Estimated by a model fitted to DFT

Calculations on R-3 Mo3Te4(10-11) on I41md NbP(001) with estimated r2SCAN+rVV10 yield a work per unit area to separate the interface into two free surfaces of 2.24 J/m².
Calculations on the hexagonal Co(0001)/monoclinic Ga2O3(100) interface with estimated r2SCAN+rVV10 (remark: this method failed a lab check: work of separation) yield a work per unit area to separate the interface into two free surfaces of 0.98 J/m².